Surrogate-model predictions

surrogate HSE06 predicts that a beryllium–indium defect pair (BeHf–InHf) in monoclinic hafnium dioxide (P2$_1$/c, No. 14) (remark: shallow levels aren't counted) has a (+/0) charge transition level above the VBM of 0.64 eV.